Approximate values from a learned model for known or invented materials (not simulated directly)

ML-r2SCAN+rVV10 run on Ba3SeS2 (Immm, orthorhombic) finished: B0 = 44.4 GPa
ML-r2SCAN with HSE06 band edges run on CuVO3 (R-3), interstitial H (remark: further charges may be stable) finished: transition level ε(0/-) measured from the VBM = 1.37 eV